Values estimated by a neural network for known or invented materials.

[ML-r2SCAN] ScHf2Rh4Zn (space group R-3m): E_form = -0.94 eV atom⁻¹
[ML-r2SCAN+rVV10 with HSE06 band edges] PbTi3O7(101) with a MgI2(0001) overlayer: valence band offset of MgI2 with respect to PbTi3O7 = 0.28 eV
[ML-r2SCAN+rVV10] amorphous Ga42In32Sn26 oxide (remark: a learned potential made the glass): ΔEf = -1.86 eV atom⁻¹
[ML-r2SCAN+rVV10 with HSE06 band edges] LiBa2GaS4 (space group P21/m), S vacancy, in the growth that favours it most (remark: further charges may be stable): formation energy (EF = Eg/2) = 1.13 eV
[ML-r2SCAN+rVV10 with HSE06 band edges] R-3m Ba3Nb2O8(01-15) on Pm-3m BaSnO3(100): valence band offset of Ba3Nb2O8 with respect to BaSnO3 = -0.48 eV
[ML-r2SCAN+rVV10 with HSE06 band edges] Pm-3m PrHg(100) on R-3m B6P(10-11) (remark: this method failed a lab check; 4f levels left out): Schottky barrier to the conduction band = 1.27 eV
[ML-r2SCAN] Na2Li(SCN)3 (space group Pna2_1): rigidity modulus = 8.3 GPa
[ML-r2SCAN+rVV10 with HSE06 band edges] Zr2InN(0001)/Rb2Te(111) (remark: this method failed a lab check): Schottky barrier to the conduction band = 0.03 eV
[ML-r2SCAN+rVV10] Nb2S3F4 (space group Cmcm), (041) surface: VBM depth below vacuum = 6.51 eV
[ML-r2SCAN] Ca2PbO4 (space group Pbam): static dielectric constant = 13.9
[ML-r2SCAN with HSE06 band edges] YbFeO3 (space group R-3), interstitial O (remark: further charges may be stable): (+/0) charge transition level above the VBM = 0.68 eV
[ML-r2SCAN with HSE06's shift] a-K0.54Si0.23Hf0.23O0.87N0.22 (remark: a learned potential made the glass; this method failed a lab check): estimated band gap energy by the Tauc method = 4.05 eV
[ML-r2SCAN] Cs2K3GaS4 (space group Ibam): effective hole mass = 4.6 m0
[ML-r2SCAN+rVV10] SrO(100) with an YAlO3(001) overlayer (remark: this method failed a lab check): interface separation energy = 0.99 J m⁻²
[ML-r2SCAN+rVV10] cubic Na2WO4(111) surface: VBM depth below vacuum = 5.61 eV
[ML-r2SCAN] RaIr(101) surface (space group Cmcm): γ_surf = 0.50 J m⁻²
[ML-r2SCAN] largely disordered AuCo on amorphous Al2O3 with 7 O/nm² between them (remark: a learned potential made the glass): unrelaxed W_sep = 2.10 J m⁻²
[ML-r2SCAN] Ti4GaN2 (space group Cmcm): intrinsic resistivity at 300 K = 34.1 micro-ohm cm
[ML-r2SCAN+D3] a-As0.5Se0.5 (remark: a learned potential made the glass): estimated band gap Eg excluding band-tail states = 1.60 eV
[ML-r2SCAN] Na5BiO4 (space group P1): estimated bandgap = 2.55 eV
[ML-HSE06] La2V4O13(010) surface (space group C222_1), from the bulk band edges: VBM depth below vacuum = 9.44 eV
[ML-r2SCAN] BaWSiN4 (space group P6_3): electron effective mass m* = 2.02 m0
[ML-r2SCAN+U] MnNbP2O6 (space group P-1), P_Nb–Nb_P double antisite, charge: 0: formation energy of a close antisite pair = 2.31 eV
[ML-r2SCAN with HSE06 band edges] 3C-SiC(100) contacted by LaRu2 (remark: this method failed a lab check): Schottky barrier to the conduction band = 0.50 eV
[an ML model of a dielectric-dependent hybrid+SOC] junction between β-Al0.75In0.5Ga0.75O3 and β-Al1.5Ga0.5O3 (substrate: β-Ga2O3(010)) (remark: this method failed a lab check): conduction band offset of β-Al1.5Ga0.5O3 with respect to β-Al0.75In0.5Ga0.75O3 = 1.52 eV
[ML-HSE06+SOC] InAs0.875Sb0.125/GaP0.0625Sb0.9375 on InP(001) (remark: this method failed a lab check): valence band offset of InAs0.875Sb0.125 with respect to GaP0.0625Sb0.9375 = -0.43 eV
[ML-r2SCAN] Sr2AgF6 (space group Cmce), 300 K: monoisotopic lattice thermal conductivity = 3.05 W m⁻¹ K⁻¹
[ML-r2SCAN] P4N4Br8 (space group P4_2/n), temperature: 300: directionally averaged lattice thermal conductivity κl at 300 K for a monoisotopic composition (Peierls–Boltzmann equation, r2SCAN) = 0.93 W m⁻¹ K⁻¹
[ML-r2SCAN] CaNiSn (space group P2_1/c): ωp = 2.45 eV
[ML-r2SCAN] SrCuScSe2S (space group Cmcm) (remark: without LO-TO splitting): ω_max(Γ) = 297 cm-1
[ML-r2SCAN with HSE06's shift] a-Te89Ge6In5 (remark: a learned potential made the glass; this method failed a lab check): estimated band gap energy by the Tauc method = 0.54 eV
[ML-r2SCAN] Rb2UF8 (space group I4/mmm): electron effective mass m* = 43 m0